# Learned estimates of DFT results for possibly hypothetical materials

Within ML-HSE06 hybrid DFT, As₄FeO₁₄V in P1, triclinic is found to have an ion-clamped dielectric constant of 3.72.
Within ML-r²SCAN with HSE06 band edges, the As_P defect in BeP₂ in C2/c, monoclinic (in the growth regime where the defect forms most readily) (remark: further charges may be stable) is found to have a formation energy (E_F = E_g/2) of 0.16 eV.